Surrogate-model predictions

{"compound": "α-Al2O3", "system": "Be–C complex (Be_Al–C_i)", "method": "estimated HSE", "binding energy (positive if they attract) (Be_Al(-1) + C_i(-2) → Be_Al–C_i(-3)) [eV]": -0.38}
{"compound": "polar orthorhombic HfO2", "space_group": "Pca2_1", "system": "In_i migration, q = +1", "method": "ML-estimated HSE", "migration barrier [eV]": 1.72}
{"compound": "monoclinic ZrO2", "space_group": "P2_1/c", "system": "Ba–Cl complex (Ba_Zr–Cl_O)", "method": "estimated HSE", "binding energy (positive if they attract) (Ba_Zr(0) + Cl_O(+3) → Ba_Zr–Cl_O(+3)) [eV]": 1.27}
{"compound": "4H-SiC", "system": "Cl–Te complex (Cl_C–Te_Si)", "method": "ML-estimated HSE", "binding energy (positive if they attract) (Fermi level at the valence band's top) [eV]": -3.01}